Learned estimates of DFT results (not calculations)

We ran ML-r2SCAN with HSE06 band edges on a Re dopant on an O site in orthorhombic Sc2W3O12 (remark: further charges may be stable) and found that its ε(0/1−) − E_v is 4.37 eV. We ran ML-r2SCAN with HSE06 band edges on interstitial Au in Au4Al2O9 (P21/c) (remark: further charges may be stable) and found that its ε(0/1−) − E_v is 2.31 eV. When Al on Sn's site in Mg2HgSnSSe3 (Cm) is calculated with ML-HSE06 (remark: further charges may be stable), the ε(0/1−) − E_v is 0.85 eV. We ran ML-r2SCAN+rVV10 with HSE06 band edges on a Sc dopant on a Hf site in HfNCl (P4/nmm) (remark: further charges may be stable) and found that its ε(0/1−) − E_v is 0.34 eV. We ran ML-r2SCAN with HSE06 band edges on a Sn self-interstitial in Li6ZnSnP4 (I4/m) (remark: further charges may be stable) and found that its ε(0/1−) − E_v is 1.35 eV. When a vacant Sn site in Sr3SnS4 (I4/mmm) is calculated with ML-r2SCAN+rVV10 with HSE06 band edges (remark: further charges may be stable), the ε(0/1−) − E_v is 0.02 eV. We ran ML-r2SCAN with HSE06 band edges on a N dopant on a Te site in RuTe2 (Pnnm) (remark: further charges may be stable) and found that its ε(0/1−) − E_v is 0.54 eV. When a vacant As site in Cd2Sn2AsP3 (C2) is calculated with ML-HSE06 (remark: further charges may be stable), the ε(0/1−) − E_v is 0.71 eV.